# Neural-network predictions for possibly hypothetical materials (not simulated directly)

We ran ML-r²SCAN+U on MgFeP2O7 [P-1] (remark: without LO-TO splitting) and found that its highest Γ-point phonon frequency is 1186 cm^-1. We ran ML-r²SCAN with HSE06's shift on melt-quenched amorphous Si18As16Te16Se50 (remark: a learned potential made the glass; this method failed a lab check) and found that its predicted Eg (Tauc) is 1.49 eV. We ran ML-r²SCAN on a learned potential's paths on Va_O migration in Mg3GeO [Pm-3m] (ion charge: -2, path: the easiest) and found that its migration barrier Em is 3.36 eV. When Nb3Ga2 on Si(111) is calculated with ML-r²SCAN, the interfacial energy σ is 0.77 J m⁻².